Within ML-r2SCAN meta-GGA, Ca2 Ir1 Ni1 O6 (R3̄m, no. 166) is found to have a magnetisation of 0.001 T. Within ML-r²SCAN+U, Li1 Ni1 O4 Ru1 (Imma, no. 74) is found to have a magnetisation of 0.117 T. CrRh2Ga2 (P2/m) was studied in ML-r2SCAN meta-GGA, where its magnetisation equals 0.004 T. Ca8 Fe4 Rh1 Si3 (R3̄m, no. 166) was studied in ML-r2SCAN meta-GGA, where its magnetisation equals 0.005 T.